Crystal	Theory	n-type barrier height [eV]
Ir(001) on ZnTiO3(0001)	ML-r²SCAN+rVV10 with HSE06 band edges	2.30
Ir(001) on Sr-ended SrSnO3(010) (orthorhombic perovskite structure)	ML-r²SCAN+rVV10 with HSE06 band edges	0.65
RuAl(110) on CaO(001) (rock salt structure)	ML-r²SCAN+rVV10 with HSE06 band edges	2.47
Rh(111) on SnO2(100)	ML-r²SCAN+rVV10 with HSE06 band edges	0.20
Pb(001) on Zr-terminated SrZrO3(010)	ML-r²SCAN+rVV10 with HSE06 band edges	1.96
Pd(111) on CaWO4(001)	ML-r²SCAN+rVV10 with HSE06 band edges	1.77
Al(111) on PbWO4(001) (scheelite structure)	ML-r²SCAN+rVV10 with HSE06 band edges	0.95
Pb(001) on Sc2Si2O7(110)	ML-r²SCAN+rVV10 with HSE06 band edges	1.75
Pt(111) on KMgF3(110)	ML-r²SCAN+rVV10 with HSE06 band edges	4.47
Al3Sc(111) on Ca-terminated CaSnO3(010)	ML-r²SCAN+rVV10 with HSE06 band edges	0.03
Fe(110) on diamond-structured C(111)	ML-r²SCAN+rVV10 with HSE06 band edges	3.90
In(101) on Ta3N5(110)	ML-r²SCAN+rVV10 with HSE06 band edges	0.22